# Estimates from a network trained on simulations

compound  space group  theory  optical anisotropy Δn (589 nm)
monoclinic CuCdGaTe3  Cm, #8  ML-r2SCAN+rVV10 shifted to the HSE06 gap  0.28
monoclinic K(NH3)2I  C2/c, #15  ML-r2SCAN+rVV10 shifted to the HSE06 gap  0.040
CaCrF5  Immm  ML-r2SCAN+U shifted to the HSE06 gap  0.033
rhombohedral ordered Na0.8K0.2I  R-3m, #166  ML-r2SCAN+rVV10 shifted to the HSE06 gap  0.0021
orthorhombic ordered Mg0.75Cd0.25O  Cmmm, #65  ML-r2SCAN shifted to the HSE06 gap  0.0123
monoclinic BaScBSe4  P2_1/m, #11  ML-r2SCAN shifted to the HSE06 gap  0.171
Na16BeBr6O6  R-3m  ML-r2SCAN shifted to the HSE06 gap  0.0030
monoclinic Ba2LaPaO6  P2_1/c, #14  ML-r2SCAN shifted to the HSE06 gap + spin-orbit coupling  0.0155
tetragonal ordered HTa0.5Nb0.5O3  P4mm, #99  ML-r2SCAN shifted to the HSE06 gap  0.072
tetragonal K2RbPdF6  I4/mmm, #139  ML-r2SCAN shifted to the HSE06 gap  0.039
Ti10H10GaN11  Cmc21  ML-r2SCAN shifted to the HSE06 gap + spin-orbit coupling  0.42
monoclinic ScPuN2Cl  P2_1/m, #11  ML-r2SCAN shifted to the HSE06 gap  0.75
monoclinic AgCu4(PO4)3  C2/c, #15  ML-r2SCAN shifted to the HSE06 gap  0.189
monoclinic Dy3B2RuC2N11  C2/m, #12  ML-r2SCAN shifted to the HSE06 gap  0.57
triclinic MgAl2Te3Se  P1, #1  ML-r2SCAN+rVV10 shifted to the HSE06 gap  0.043
trigonal LiLaZnP2  P3m1, #156  ML-r2SCAN shifted to the HSE06 gap  0.182
triclinic CdGaCl4  P-1, #2  ML-r2SCAN+rVV10 shifted to the HSE06 gap  0.098
orthorhombic ordered Rb2AgSb0.5P0.5  Amm2, #38  ML-r2SCAN shifted to the HSE06 gap + spin-orbit coupling  1.01
CaMnSi3O9  P-6c2  ML-r2SCAN+U shifted to the HSE06 gap  0.028
trigonal KAgBeS2  P3m1, #156  ML-r2SCAN+rVV10 shifted to the HSE06 gap  0.120
triclinic CaCu2(SbO4)2F2  P1, #1  ML-r2SCAN+U shifted to the HSE06 gap  0.87
Cr4Hf4O13  Cm  ML-r2SCAN+U shifted to the HSE06 gap  0.229
monoclinic LiSc(CN2)2  P2_1/m, #11  ML-r2SCAN shifted to the HSE06 gap  0.75
monoclinic KTi2O5  C2/c, #15  ML-r2SCAN+U shifted to the HSE06 gap  0.186
orthorhombic KCaGa3Cu2F20  Fddd, #70  ML-r2SCAN+rVV10 shifted to the HSE06 gap  0.159
HgCd2Te2Se  Cm  ML-r2SCAN+rVV10 shifted to the HSE06 gap  0.073
monoclinic Sr7H12Cl2  P2_1, #4  ML-r2SCAN shifted to the HSE06 gap  0.0107
monoclinic ScSr2AtTe6  P2_1, #4  ML-r2SCAN shifted to the HSE06 gap  1.48
C9H11Cl2NO2  P-1  ML-r2SCAN+rVV10 shifted to the HSE06 gap  0.35
orthorhombic Cs2MgCl4  Pnma, #62  ML-r2SCAN+rVV10 shifted to the HSE06 gap  0.0098
Ca2La3Ta3O14  R-3m  ML-r2SCAN shifted to the HSE06 gap  0.038
monoclinic LiBCdS3  Cm, #8  ML-r2SCAN+rVV10 shifted to the HSE06 gap  0.173